Estimated by a model fitted to DFT

compound; space group; system; method; result
3C-SiC; -; complex of Al at a C site and Cl at a C site; estimated HSE06; neutral-state association energy 1.72 eV
C; Fd-3m; B on C's site next to interstitial H; ML-estimated HSE06; fixed-charge binding energy for B_C(-1) + H_i(-1) → B_C–H_i(-2) -1.33 eV
zinc-blende BAs; -; single Ta atom replacing B next to Sn substituting for B; ML-HSE06; energy lowering upon pairing, Sn_B(+1) + Ta_B(+1) → Sn_B–Ta_B(+2) -0.28 eV
cubic Y2O3; Ia-3; Al_Y-Li_Y pair; ML-HSE06; binding energy in the neutral charge state 1.22 eV